# Properties predicted by machine learning

With ML-DFT-r2SCAN, we obtain for a-Sn0.58Ga0.24Ge0.18O1.88 (remark: a learned potential made the glass) a static dielectric constant of 13.